Estimates for ideal, clean interfaces

estimated r²SCAN+rVV10 gives an In(110)/TaNi3(100) stack a work per unit area to separate the interface into two free surfaces of 2.65 J m-2. estimated r²SCAN+rVV10 predicts that P63/mmc Tc(0001) on Pnma Pd3B(001) has a work per unit area to separate the interface into two free surfaces of 3.95 J m-2.